Learned estimates of DFT results for possibly hypothetical materials:

ML-r2SCAN+rVV10 predicts that Se-Te-Ga-Sb glass (36 at.% Te, 18 at.% Ga and 7 at.% Sb, balance Se) (remark: a learned potential made the glass) has a mass density ρm of 5.20 g/cm3.

ML-r2SCAN+rVV10 predicts that AlSiScON glass (15.8 at.% Al, 15 at.% Si, 7.7 at.% Sc, 53.4 at.% O and 8 at.% N) (remark: a learned potential made the glass) has a mass density ρm of 3.00 g/cm3.

ML-DFT-r2SCAN predicts that glassy Fe-Ge-Co-B (30 at.% Ge, 21 at.% Co and 6 at.% B, balance Fe) (remark: a learned potential made the glass) has a mass density ρm of 7.86 g/cm3.

ML-DFT-r2SCAN gives amorphous Ta67W16B8C9 (remark: a learned potential made the glass) a mass density ρm of 15.74 g/cm3.

ML-r2SCAN+rVV10 predicts that SiBiPON glass (29.8 at.% Si, 5.2 at.% Bi, 5.2 at.% P, 17.9 at.% O and 41.8 at.% N) (remark: a learned potential made the glass) has a mass density ρm of 3.74 g/cm3.

ML-r2SCAN+rVV10 predicts that silicon calcium zirconium oxide glass (Si0.52Ca0.31Zr0.17O1.69) (remark: a learned potential made the glass) has a mass density ρm of 3.12 g/cm3.

ML-DFT-r2SCAN predicts that B-Hf-Al-Mo glass (28 at.% Hf, 12 at.% Al and 8 at.% Mo, balance B) (remark: a learned potential made the glass) has a mass density ρm of 9.03 g/cm3.

ML-r2SCAN+rVV10 gives amorphous Sn65In26Ga9 oxide (remark: a learned potential made the glass) a mass density ρm of 6.59 g/cm3.

ML-r2SCAN+rVV10 predicts that Te-Ge-Sn glass (18 at.% Ge and 8 at.% Sn, balance Te) (remark: a learned potential made the glass) has a mass density ρm of 5.61 g/cm3.

ML-r2SCAN+rVV10 gives TaSrON glass (25.5 at.% Ta, 6.8 at.% Sr, 62.3 at.% O and 5.4 at.% N) (remark: a learned potential made the glass) a mass density ρm of 7.30 g/cm3.

ML-r2SCAN+rVV10 gives amorphous Si75B25 oxynitride with 42% N (remark: a learned potential made the glass) a mass density ρm of 2.44 g/cm3.

ML-DFT-r2SCAN predicts that glassy Co-La-Cr (34 at.% La and 24 at.% Cr, balance Co) (remark: a learned potential made the glass) has a mass density ρm of 6.92 g/cm3.

ML-r2SCAN+rVV10 predicts that tantalum tellurium oxide glass (Ta0.66Te0.34O2.33) (remark: a learned potential made the glass) has a mass density ρm of 6.80 g/cm3.

ML-r2SCAN+rVV10 gives tin zirconium gallium oxide glass (Sn0.74Zr0.16Ga0.1O1.95) (remark: a learned potential made the glass) a mass density ρm of 6.28 g/cm3.

ML-r2SCAN+rVV10 gives hafnium lead oxide glass (Hf0.92Pb0.08O1.92) (remark: a learned potential made the glass) a mass density ρm of 9.41 g/cm3.

ML-r2SCAN+rVV10 gives amorphous Lu58Si42 oxide (remark: a learned potential made the glass) a mass density ρm of 6.43 g/cm3.

ML-r2SCAN+rVV10 gives Zr/Si-doped HfO2 glass (9 cation % Zr and 7 cation % Si) (remark: a learned potential made the glass) a mass density ρm of 8.67 g/cm3.

ML-r2SCAN+rVV10 gives amorphous zirconium lanthanum hafnium oxynitride (Zr$_{0.72}$La$_{0.17}$Hf$_{0.11}$O$_{1.615}$N$_{0.2}$) (remark: a learned potential made the glass) a mass density ρm of 6.08 g/cm3.

ML-r2SCAN+rVV10 predicts that amorphous Si37Ba34B29 oxynitride with 14% N (remark: a learned potential made the glass) has a mass density ρm of 3.75 g/cm3.

ML-r2SCAN+rVV10 predicts that Se-Te-Ge-Si glass (20 at.% Te, 19 at.% Ge and 12 at.% Si, balance Se) (remark: a learned potential made the glass) has a mass density ρm of 4.23 g/cm3.

ML-r2SCAN+rVV10 gives germanium zinc indium gallium oxide glass (Ge0.45Zn0.23In0.19Ga0.13O1.61) (remark: a learned potential made the glass) a mass density ρm of 5.20 g/cm3.

ML-r2SCAN+rVV10 gives silicon lanthanum strontium oxide glass (Si0.78La0.16Sr0.06O1.86) (remark: a learned potential made the glass) a mass density ρm of 3.17 g/cm3.

ML-r2SCAN+rVV10 predicts that amorphous As18S29Te53 (remark: a learned potential made the glass) has a mass density ρm of 4.75 g/cm3.

ML-r2SCAN+rVV10 gives amorphous Ga5Sb8Se87 (remark: a learned potential made the glass) a mass density ρm of 4.47 g/cm3.